Approximate values: calculated results with some random noise added.

For the ΔSBH for electrons for substitutional Sb on Si site 1 of plane 3, with 4 Si nearest neighbors, in sample 17 of an amorphous Ti0.50Si0.50 contact to Si, the approximate HSE06 + SOC value is about -0.52 eV.
Based on approximate r2SCAN (VASP, relaxed), the ΔSBH for electrons for substitutional Se on Si site 1 of plane 5, with 4 Si nearest neighbors, in sample 23 of an amorphous Ti0.50Si0.50 contact to Si is estimated at -0.4 eV.
We consider substitutional Ga on Si site 1 of plane 3, with 4 Si nearest neighbors, in sample 1 of an amorphous Ti0.50Si0.50 contact to Si, for which the approximate r2SCAN (VASP, relaxed, k points: 4) ΔSBH for electrons is 0.15 eV.
Going by approximate r2SCAN (Ansatz, unrelaxed), the ΔSBH for electrons for the As_Si defect coordinated to 4 Ti and 2 Si at site 3 in plane 1 of Si/a-Ti0.50Si0.50 junction sample 14 should be about -0.10 eV.
The ΔSBH for electrons that approximate r2SCAN (VASP, relaxed, force limit: 0.01, spin orbit: False) assigns to Sn for Si in plane 3 (site 2, with 1 Ge and 3 Si as neighbours) at a contact of amorphous Ti0.33(Si,Ge)0.67 on Si0.5Ge0.5, sample 4 is about 0.0 eV.
Note on wide model 1 of the a-Ti0.50(Si,Ge)0.50/Si0.5Ge0.5 interface with P_Ge in plane 2 (site 3, first shell of 2 Ge and 2 Si): ΔSBH for electrons with approximate r2SCAN (VASP, relaxed) is -0.09 eV.
The table lists the approximate HSE06 + SOC ΔSBH for electrons for substitutional B on Si site 1 of plane 3, with 4 Si nearest neighbors, in sample 11 of an amorphous Ti0.50Si0.50 contact to Si as 0.3 eV.
With approximate HSE06 + SOC, the ΔSBH for electrons for wide model 3 of the a-Ti0.50(Si,Ge)0.50/Si0.5Ge0.5 interface with Se_Ge in plane 4 (site 5, first shell of 1 Ge and 3 Si) is about -0.41 eV.
If approximate r2SCAN (VASP, unrelaxed, k points: 4) is used for As_Ge at the a-Ti0.33(Si,Ge)0.67/Si0.5Ge0.5 contact (plane 2, site 3, 1 Ge + 3 Si neighbours, sample 3), the resulting ΔSBH for electrons is -0.6 eV.
In this work, the ΔSBH for electrons for Se_Ge at the a-Ti0.33(Si,Ge)0.67/Si0.5Ge0.5 contact (plane 5, site 3, 1 Ge + 3 Si neighbours, sample 4) at the approximate r2SCAN (Ansatz, on VASP's structure, k points: 4) level is -0.42 eV.
What does approximate HSE06 + SOC give for the ΔSBH for electrons of substitutional Sb on Ge site 1 of plane 3, with 4 Ge nearest neighbors, in sample 1 of an amorphous Ti0.50Ge0.50 contact to Ge? about -0.5 eV.
Note on In for Si in plane 5 (site 1, with 4 Si as neighbours) at a contact of amorphous Ti0.50Si0.50 on Si, sample 10: ΔSBH for electrons with approximate r2SCAN (VASP, relaxed) is 0.83 eV.
We consider P for Si in plane 1 (site 1, with 4 Si as neighbours) at a contact of amorphous Ti0.33Si0.67 on Si, sample 3, for which the approximate r2SCAN (Ansatz, unrelaxed, k points: 2) ΔSBH for electrons is -0.5 eV.
For a system consisting of Ga for Si in plane 3 (site 1, with 2 Ge and 2 Si as neighbours) at a contact of amorphous Ni0.50(Si,Ge)0.50 on Si0.5Ge0.5, sample 1, the approximate HSE06 + SOC ΔSBH for electrons is 0.62 eV.
We report the approximate HSE06 + SOC ΔSBH for electrons for a-Ti0.50(Si,Ge)0.50/Si0.5Ge0.5 contact sample #11 with P_Ge at film site #3 (1 Ti + 3 Ge coordination) as about 0.11 eV.
For P for Si in the film (site 2, with 1 Ti, 2 Ge and 2 Si as neighbours) at a contact of amorphous Ti0.50(Si,Ge)0.50 on Si0.5Ge0.5, sample 15, the ΔSBH for electrons expected from approximate HSE06 + SOC is about -0.1 eV.
Going by approximate r2SCAN (VASP, relaxed), the ΔSBH for electrons for sample 21 of an amorphous Ti0.50(Si,Ge)0.50 contact to Si0.5Ge0.5 with C inserted in a void within the film (site 2, without neighbours) should be about 0.02 eV.
We consider substitutional Sn on Si site 3 of plane 3, with 4 Si nearest neighbors, in sample 4 of an amorphous Ni0.50Si0.50 contact to Si, for which the approximate r2SCAN (Ansatz, on VASP's structure, spin orbit: False) ΔSBH for electrons is -0.07 eV.
